Surrogate-model predictions for known or invented materials:

When the (10-11) face of calcium gallium carbide Ca2GaC [R-3m, no. 166] is calculated with ML-r2SCAN, the workfunction is 2.59 eV.